Calculated results with some random noise added

approximate r2SCAN gives the +3 state of interstitial Ga atoms in ZnO (P63mc) (wurtzite) (remark: In r2SCAN a form with the displaced host atom further from the guest, or the host further rearranged, lies up to 0.3 eV below the lowest compact form) a rate-limiting migration barrier (within the (0 0 1) plane) of 1.29 eV.
approximate HSE06 gives Fe migration by the vacancy mechanism in Al2O3 (C2/m) (θ-phase, on Al's site, paired with a vacancy of Al, charge -3, unpaired electrons: 5) a migration energy (along [0 1 0]) of 2.64 eV.
approximate r2SCAN gives the Y_Hf–V_Hf complex, q = -5 in HfO2 (monoclinic) (remark: The guest and the vacancy have formal charges of one sign, so they may repel, and be kept together only by the definition) an activation energy for migration (along [0 0 1]) of 2.52 eV.
approximate r2SCAN predicts that Ta interstitial in charge state 0 in BAs (zinc-blende, unpaired electrons: 1) has a long-range migration barrier (in all three dimensions) of 3.53 eV.
approximate r2SCAN gives Ge_int with charge +2 in 4H-SiC a hopping barrier for long-range diffusion (within the (0 0 1) plane) of 2.03 eV.
approximate r2SCAN predicts that Ge substituting Au and migrating via a Au vacancy in fcc Au has a rate-limiting migration barrier (in all three dimensions) of 0.43 eV.